compound, space group, case, functional, migration barrier [eV]
Sn3Pd2NiSc3, "P-62m, No. 189", "Sc vacancy (V_Sc) diffusion, path: the easiest", ML-r2SCAN on a learned potential's paths, 1.96
ordered In0.5Ga0.5Se, "P3m1, No. 156", "In hopping between interstitial positions, ion charge: 1, path: the easiest", ML-HSE06 on a learned potential's paths, 0.44
SnLaGe, "Cmcm, No. 63", "La vacancy (V_La) diffusion, path: the easiest", ML-r2SCAN on a learned potential's paths, 1.69
Ba2PbO4, I4/mmm, "Ba migration by the vacancy mechanism, charge: 2, path: the easiest", ML-HSE06 on a learned potential's paths, 1.32